Compound; Space group; Case; Functional; Remark; Result
Zn₂Al₂Se₅; C2; -; ML-DFT-HSE06; -; predicted bandgap 3.02 eV
Mo6Zr20N15; Amm2; -; ML-DFT-PBEsol; -; ΔHf -1.42 eV/atom
C14H20Cl2N2Na2O7S2; C2; -; ML-r2SCAN+rVV10; -; CBM effective mass 7.2 m₀
LaMgGe2; P4/mmm; -; ML-DFT-r2SCAN; -; predicted bandgap 0.00 eV
AuNaFeSe₃; C2/c; -; ML-r2SCAN+U; -; predicted bandgap 0.27 eV
Sb solute in Mo at 650 K; -; -; ML-DFT-r2SCAN; -; ΔG_seg at grain boundaries -1.12 eV
CsCaP3O9; C2/m; (10-1) surface; ML-DFT-r2SCAN; -; surface energy per unit area 0.42 J m-2
NiZn/AlSb(110) metal-semiconductor junction; -; -; ML-r2SCAN with HSE06 band edges; this method failed a lab check; Schottky barrier height for electrons 0.89 eV
Na solute in Ru at 750 K; -; -; ML-DFT-r2SCAN; -; ΔG_seg at grain boundaries -0.93 eV
Sc₄HfN₃; P6₃/mmc; -; ML-r2SCAN+rVV10; -; modulus of elasticity in shear 89 GPa
interface between Pd(001) and orthorhombic perovskite-type LaInO₃(100); -; -; ML-r2SCAN+rVV10 with HSE06 band edges; -; Schottky barrier height for electrons 2.00 eV
CaIn2HfO6; R3; -; ML-DFT-r2SCAN; -; hole effective mass 5.3 m₀
Pt₃Ga/AlAs(001) metal-semiconductor junction; -; -; ML-DFT-r2SCAN; -; specific interfacial energy -0.06 J m-2
MnSbAsO₆; P3̄1c; -; ML-DFT-HSE06; -; predicted bandgap 3.38 eV
Cs₅NpO₆; C2/m; -; ML-DFT-r2SCAN; -; total (electronic + ionic) dielectric constant 12.5
SiS2; P21/c; P on Si's site; ML-r2SCAN+rVV10 with HSE06 band edges; further charges may be stable; charge-state transition level (1+/0) referenced to the VBM 2.49 eV